Surrogate-model predictions

ML-r2SCAN+rVV10 run on Fd-3m LaRh2(111) on P4/mmm TiAl(001) finished: interfacial work of separation = 3.3 J m-2
ML-r2SCAN+rVV10 run on dihafnium silicide (001) [I4/mcm] deposited on rubidium calcium fluoride (110) [Pm-3m] (remark: this method failed a lab check: work of separation) finished: interfacial work of separation = 1.1 J m-2
ML-r2SCAN+rVV10 run on zirconium silicon selenide (001) [P4/nmm] deposited on LiPb(11-20) [R-3m] finished: interfacial work of separation = 0.6 J m-2
ML-r2SCAN+rVV10 run on VIr3(111) [Pm-3m] deposited on Ge4As2Te7(0001) [R-3m] (remark: this method failed a lab check: work of separation) finished: interfacial work of separation = 1.8 J m-2
ML-r2SCAN+rVV10 run on Ti2GaN(0001) [P63/mmc] deposited on ZrW2(111) [Fd-3m] finished: interfacial work of separation = 5.8 J m-2
ML-r2SCAN+rVV10 run on BaPd(010) [Cmcm] deposited on PdHg(110) [P4/mmm] finished: interfacial work of separation = 1.4 J m-2
ML-r2SCAN+rVV10 run on LaZn(111) [Pm-3m] deposited on magnesium germanide (111) [Fm-3m] (remark: this method failed a lab check: work of separation) finished: interfacial work of separation = 1.4 J m-2
ML-r2SCAN+rVV10 run on HoRh(111) [Pm-3m] deposited on calcium zirconate (010) [Pnma] (remark: this method failed a lab check: work of separation) finished: interfacial work of separation = 2 J m-2
ML-r2SCAN+rVV10 run on KDyS2(10-14) [R-3m] deposited on niobium pentoxide (100) [C2/c] finished: interfacial work of separation = 0.7 J m-2
ML-r2SCAN+rVV10 run on Pt3Ge(101) [I4/mcm] deposited on Mg2PN3(100) [Cmc21] (remark: this method failed a lab check: work of separation) finished: interfacial work of separation = 1.7 J m-2
ML-r2SCAN+rVV10 run on yttrium orthovanadate (100) [I41/amd] deposited on platinum disulfide (0001) [P-3m1] finished: interfacial work of separation = 0.4 J m-2
ML-r2SCAN+rVV10 run on nickel monosilicide (011) [Pnma] deposited on erbium(10-11) [P63/mmc] finished: interfacial work of separation = 3.8 J m-2